Approximate values from a learned model for known or invented materials (not calculations).

(111)-oriented NiCr₂ surface (space group Fd3̄m, #227) | ML-RPBE | DFT-RPBE adsorption energy E_ads of O: -1.52 eV
Al₀.₄₇Si₀.₃₇Y₀.₁₆O₁.₄₄N₀.₁₆ glass | ML-DFT-r2SCAN (remark: a learned potential made the glass) | formation energy per atom: -2.94 eV per atom
1L HfS₂/In (001) interface | ML-r2SCAN+rVV10 with HSE06 band edges (remark: this method failed a lab check) | n-SBH: 0.27 eV
Ba₆Sr₄B₅Se₆I₅O₉ (space group P3̄m1, #164) | ML-DFT-r2SCAN (remark: without LO-TO splitting) | top zone-centre optical mode: 1624 cm^-1
Ga₅₅Sb₂₈Se₁₇ glass | ML-r2SCAN+D3 (remark: a learned potential made the glass) | formation energy per atom: -0.22 eV per atom
(013)-oriented Ca₃Be₃FeIrO₁₀ surface (space group P1, #1) | ML-DFT-r2SCAN | surface energy σ: 1.31 J/m2
(010)-oriented BaRhCl₅ surface (space group C2/c, #15) | ML-DFT-r2SCAN | ionisation energy: 6.63 eV
ScWMn (space group Imma), W migration by the interstitial mechanism, path: the easiest | ML-r2SCAN on a learned potential's paths | activation barrier for hopping: 0.74 eV
Bi₃CrSe₆ (space group P2₁/m, #11), point defect V(Se) (q = 0), μ_Se at the Se-rich limit | ML-HSE06+D3 | defect formation enthalpy ΔH_f: 1.44 eV
PtSn4 on Si(001), with segregated Sn | ML-DFT-r2SCAN | interface energy: 0.70 J/m2
SiO₂-Ta₂O₅-Li₂O glass (molar ratio 81:11.3:7.7) | ML-r2SCAN+rVV10 (remark: a learned potential made the glass) | formation energy per atom: -2.92 eV per atom
(112)-oriented MgHf₂MnIr₂Al₂ surface (space group P4̄m2, #115) | ML-RPBE | OOH adsorption energy using the revised PBE functional of Hammer, Hansen and Nørskov: 2.08 eV
Ta₂O₅-Sc₂O₃ glass (molar ratio 95:5) | ML-DFT-r2SCAN (remark: a learned potential made the glass) | total dielectric constant (electronic + ionic): 19.0
Ni₂Al₃Ge (space group P4̄m2, #115) | ML-DFT-r2SCAN | modulus of rigidity: 59 GPa
Zn2Si (space group Pnma) | ML-DFT-r2SCAN | enthalpy of formation: 0.16 eV per atom
LiHoSO (space group P6₃22, #182) | ML-r2SCAN+rVV10 | enthalpy of formation: -2.75 eV per atom
PtAsP (space group Pmn21) | ML-DFT-r2SCAN | ε_∞: 20.9
junction between GaAs and In₀.₁₂₅Al₀.₈₇₅As₀.₃₇₅P₀.₆₂₅ grown on GaAs(001) | ML-HSE06 + SOC (remark: this method failed a lab check) | valence band discontinuity ΔE_v (positive if higher in the first layer): 0.73 eV
TbSc₅ReSe₂Ge₆ (space group P1, #1) | ML-DFT-r2SCAN | enthalpy of formation: -0.97 eV per atom
SrGd4O6 (space group Cmcm), (130) surface | ML-RPBE | DFT-RPBE adsorption energy E_ads of C: 3.04 eV
BaCrHfO₆ (space group P1̄, #2), point defect N(O), at the defect's most favorable μ limit | ML-r2SCAN with HSE06 band edges (remark: further charges may be stable) | formation energy for E_F in the middle of the band gap: 3.98 eV
GeO₂-Y₂O₃-K₂O glass (molar ratio 82.4:15.3:2.4) | ML-r2SCAN+rVV10 (remark: a learned potential made the glass) | modulus of elasticity in tension: 73 GPa
AlO2H (space group R-3m) | ML-DFT-PBEsol | estimated electronic band gap: 5.81 eV
Y₆Sc₄Mo₉W₆N₃₀ (space group P2₁/c, #14), temperature: 300 | ML-DFT-r2SCAN | κ_L (avg., isotopically pure, 300 K, r2SCAN-BTE): 12.8 W/(m·K)